Surrogate-model predictions for materials that may not exist (not calculations):

Task: estimate the ML-r2SCAN meta-GGA result for amorphous Hf57Si43 oxynitride with 41% N (remark: a learned potential made the glass).
Answer: static dielectric constant 15

Task: estimate the ML-r2SCAN meta-GGA result for the interface between Zr₃Hf and amorphous HfSiO₄, with 2 O/nm² at the interface (remark: a learned potential made the glass; this method failed a lab check).
Answer: effective work function 3.9 eV